formula	space group	case	method	remark	result
Sn(100) on BaWO4(001) (scheelite structure)	-	-	ML-r2SCAN+rVV10	this method failed a lab check	ideal work of separation 0.35 J/m2
Sc<sub>4</sub>Nb<sub>5</sub>C<sub>4</sub>P<sub>5</sub>	#186	-	ML-r²SCAN	-	incompressibility 181 GPa
KRbBiSbF<sub>8</sub>	#62	-	ML-DD-r2SCANH with spin-orbit coupling	-	predicted band-gap energy 7.47 eV
R-3m Bi2Se3(0001) on Cm AlGa3N4(010) [wurtzite (11-20)]	-	-	ML-r2SCAN+rVV10	this method failed a lab check	ideal work of separation 0.40 J/m2
Y<sub>2</sub>O<sub>3</sub>	#164	Th<sub>Y</sub>	ML-HSE	further charges may be stable	E(0/-) - E<sub>VBM</sub> 5.44 eV
amorphous Co49Al34Si9B8	-	-	ML-r²SCAN	a learned potential made the glass	formation energy -0.21 eV atom⁻¹
3C-SiC(001)/Hf<sub>5</sub>Si<sub>3</sub> interface	-	-	ML-r2SCAN with HSE06 band edges	this method failed a lab check	E<sub>c</sub> − E<sub>F</sub> at the interface 0.42 eV
crystalline TaTi on amorphous Al2O3	-	-	ML-r²SCAN	a learned potential made the glass	unrelaxed work of separation 3.86 J/m2
amorphous Sc<sub>0.9</sub>Si<sub>0.1</sub>O<sub>1.55</sub>/Si heterojunction	-	-	ML-r2SCAN with hybrid band edges	a learned potential made the glass; this method failed a lab check	electron tunneling barrier 1.67 eV
LiAcHf2N4	P21	(001) surface, from the bulk band edges	ML-r²SCAN	-	ionization energy 2.84 eV
ZrHfO4	P2/c	(11-1) surface	ML-r²SCAN	-	ionization energy 7.19 eV
TlScHfSe4	Pnma	-	ML-HSE	-	high-frequency dielectric constant 8.4